crystal	method	remark	work of adhesion [J/m2]
two-layer InSe	ML-r2SCAN+rVV10	this method failed a lab check	0.240
two-layer CrTe₂	ML-r2SCAN+rVV10	this method failed a lab check	0.509
two-layer MnSb₂F₁₂	ML-r2SCAN+rVV10	this method failed a lab check	0.279
two-layer Nb₃SnTe₆	ML-r2SCAN+rVV10	this method failed a lab check	0.376
bilayer Ta (group 64)	ML-r2SCAN+rVV10	this method failed a lab check	0.399
bilayer manganese	ML-r2SCAN+rVV10	this method failed a lab check	0.390
two-layer BaO	ML-r2SCAN+rVV10	this method failed a lab check	0.392
two-layer CdHfPH₃O₃	ML-r2SCAN+rVV10	this method failed a lab check	0.382
two-layer AgBiAs₂S₆	ML-r2SCAN+rVV10	this method failed a lab check	0.310
two-layer SnTe	ML-r2SCAN+rVV10	this method failed a lab check	0.387
bilayer CrBr3	ML-r2SCAN+rVV10	this method failed a lab check	0.202
two-layer WSSe	ML-r2SCAN+rVV10	this method failed a lab check	0.353
two-layer NbVS₄	ML-r2SCAN+rVV10	this method failed a lab check	0.347
bilayer Na2Ti(OH)6	ML-r2SCAN+rVV10	this method failed a lab check	0.490
two-layer Bi₄Te₃Se₃	ML-r2SCAN+rVV10	this method failed a lab check	0.292
two-layer Pd₃Sn₂Te₂	ML-r2SCAN+rVV10	this method failed a lab check	0.569
two-layer Ti₂TaSe₂	ML-r2SCAN+rVV10	this method failed a lab check	0.441
two-layer Nb₃SeCl₇	ML-r2SCAN+rVV10	this method failed a lab check	0.240
two-layer Ta₂PtSe₆	ML-r2SCAN+rVV10	this method failed a lab check	0.343
two-layer RhSe	ML-r2SCAN+rVV10	this method failed a lab check	0.541
two-layer FeI₂	ML-r2SCAN+rVV10	this method failed a lab check	0.216
two-layer CrOCl	ML-r2SCAN+rVV10	this method failed a lab check	0.238
bilayer TaSe2I2	ML-r2SCAN+rVV10	this method failed a lab check	0.233